Estimated by a model fitted to DFT

Q: What does estimated r2SCAN+rVV10 give for P63/mmc Mg(0001) on Ibam Ti6Ge5(010)?
A: The ideal work of separation is 1.74 J/m².

Q: What does estimated r2SCAN+rVV10 give for SrZnF₄ (112) [I4₁/a]/Na₂O (111) [Fm3̄m]?
A: The ideal work of separation is 0.59 J/m².

Q: What does estimated r2SCAN+rVV10 give for Pd₂Ge (101̄0) [P6̄2m]/NaMgF₃ (101) [Pnma] (remark: this method failed a lab check: work of separation)?
A: The ideal work of separation is 0.54 J/m².

Q: What does estimated r2SCAN+rVV10 give for Pa (110) [I4/mmm]/LiZn (100) [Fd3̄m]?
A: The ideal work of separation is 2.72 J/m².

Task: estimate the estimated r2SCAN+rVV10 result for I4/mcm Hf2Si(001) on P21/c ZrO2(11-1) (remark: this method failed a lab check: work of separation).
Answer: ideal work of separation 2.63 J/m²

Task: estimate the estimated r2SCAN+rVV10 result for Pt₃Ge₂ (100) [Pnma]/NdZn (110) [Pm3̄m].
Answer: ideal work of separation 3.35 J/m²

Task: estimate the estimated r2SCAN+rVV10 result for Pd₃Te₂ (110) [Cmcm]/CaF₂ (111) [Fm3̄m] (remark: this method failed a lab check: work of separation).
Answer: ideal work of separation 0.3 J/m²

Q: What does estimated r2SCAN+rVV10 give for Al (111) [Fm3̄m]/GaP (111)A [F4̄3m] (remark: this method failed a lab check: work of separation)?
A: The ideal work of separation is 1.54 J/m².

Q: What does estimated r2SCAN+rVV10 give for orthorhombic perovskite-type LaGaO₃ (120) covered by CoAl (110) (remark: this method failed a lab check: a work of adhesion's change between two substrates)?
A: The ideal work of separation is 1.35 J/m².

Q: What does estimated r2SCAN+rVV10 give for Cmcm TaB(111) on P63/mmc PdTe(10-10)?
A: The ideal work of separation is 2.12 J/m².

Task: estimate the estimated r2SCAN+rVV10 result for Pm-3m LuMg(100) on Fm-3m HfB12(111).
Answer: ideal work of separation 4.91 J/m²

Task: estimate the estimated r2SCAN+rVV10 result for Nb₃Te (110) [Pm3̄n]/ScB₂ (112̄0) [P6/mmm].
Answer: ideal work of separation 4.44 J/m²